Estimates for ideal, clean interfaces

Q: What does estimated r2SCAN+rVV10 give for a cubic ZnGa2O4(110)/orthorhombic NiFe2O4(100) [spinel (110)] stack?
A: The separation work is 4.16 J/m2.

Task: estimate the estimated r2SCAN+rVV10 result for a rhombohedral MoS2(0001)/tetragonal BaTiO3(100) stack.
Answer: separation work 0.61 J/m2

Q: What does estimated r2SCAN+rVV10 give for a rhombohedral InSe(0001)/trigonal La2O2S(0001) stack?
A: The separation work is 0.4 J/m2.

Task: estimate the estimated r2SCAN+rVV10 result for a β′-NbRu(101)/cubic ScAl3(100) stack.
Answer: separation work 3.84 J/m2

Task: estimate the estimated r2SCAN+rVV10 result for a hexagonal YCu5(11-21)/fluorite-type PtIn2(110) stack.
Answer: separation work 2.42 J/m2

Task: estimate the estimated r2SCAN+rVV10 result for a tetragonal WSi2(101)/cubic YPt3(100) stack.
Answer: separation work 4.47 J/m2

Task: estimate the estimated r2SCAN+rVV10 result for a bcc V(110)/orthorhombic FeSe2(010) stack (remark: this method failed a lab check: work of separation).
Answer: separation work 3.03 J/m2

Q: What does estimated r2SCAN+rVV10 give for a β-ZrMo2O8(001)/orthorhombic PdSe2(001) stack?
A: The separation work is 0.28 J/m2.

Q: What does estimated r2SCAN+rVV10 give for a β-W(100)/tetragonal Zr3Ge(100) stack?
A: The separation work is 4.56 J/m2.

Task: estimate the estimated r2SCAN+rVV10 result for a hexagonal Mg(10-11)/cubic CoSi2(111) stack.
Answer: separation work 2.14 J/m2

Task: estimate the estimated r2SCAN+rVV10 result for a tetragonal V3B2(100)/orthorhombic KAuO2(010) stack (remark: this method failed a lab check: work of separation).
Answer: separation work 2.35 J/m2

Q: What does estimated r2SCAN+rVV10 give for a hexagonal WN(10-10)/orthorhombic VB(010) stack?
A: The separation work is 5.23 J/m2.

Q: What does estimated r2SCAN+rVV10 give for Cmmm Nb5B6(010) on P63/mmc Ru(0001)?
A: The separation work is 5.09 J/m2.

Task: estimate the estimated r2SCAN+rVV10 result for a fcc Pt(110)/α-SnWO4(010) stack (remark: this method failed a lab check: work of separation).
Answer: separation work 1.38 J/m2

Q: What does estimated r2SCAN+rVV10 give for P-3m1 TiSe2(0001) on P4/mbm Mo3B2(201)?
A: The separation work is 1.35 J/m2.

Task: estimate the estimated r2SCAN+rVV10 result for a PuBr3-type DyCl3(001)/monoclinic SrGa4O7(100) stack.
Answer: separation work 0.36 J/m2

Task: estimate the estimated r2SCAN+rVV10 result for a cubic ScSb(100)/hexagonal CaIn2P2(0001) stack (remark: this method failed a lab check: work of separation).
Answer: separation work 1.24 J/m2

Task: estimate the estimated r2SCAN+rVV10 result for a bcc W(110)/tetragonal AgAuF4(101) stack (remark: this method failed a lab check: work of separation).
Answer: separation work 3 J/m2

Task: estimate the estimated r2SCAN+rVV10 result for P41212 SiO2(101) on Fddd RuGa2(010).
Answer: separation work 2.14 J/m2

Task: estimate the estimated r2SCAN+rVV10 result for an orthorhombic RuGa2(001)/tetragonal AlInAs2(100) [zincblende (110)] stack.
Answer: separation work 1.75 J/m2

Task: estimate the estimated r2SCAN+rVV10 result for a monoclinic Pt3Si(10-1)/hexagonal ScB2(10-11) stack.
Answer: separation work 3.46 J/m2

Q: What does estimated r2SCAN+rVV10 give for a tetragonal Ti3Ge(101)/hexagonal V2AlC(0001) stack?
A: The separation work is 4.36 J/m2.

Q: What does estimated r2SCAN+rVV10 give for a tetragonal Ir3Si(110)/monoclinic ZrSe3(101) stack (remark: this method failed a lab check: work of separation)?
A: The separation work is 2.26 J/m2.

Q: What does estimated r2SCAN+rVV10 give for Fd-3m LuIr2(110) on Cmcm TiSi2(021)?
A: The separation work is 4.6 J/m2.